At the ML-r2SCAN meta-GGA level, Y4Pd3P [Pmm2] shows a C33 of 132 GPa.
At the ML-r²SCAN+rVV10 level, C49 zirconium disilicide (010) on cubic vanadium nitride (100), fit 2 shows a shortest film–substrate distance of 2.10 angstrom.
According to ML-r2SCAN meta-GGA, RaThHg2Pb2 [P-6m2] has a worst-axis ρ_0λ of 150 ×10⁻¹⁶ Ω m².
According to ML-HSE06 hybrid DFT, Rb2ZrTa2WO11 [C2/c] has an estimated E_g (direct) of 4.37 eV.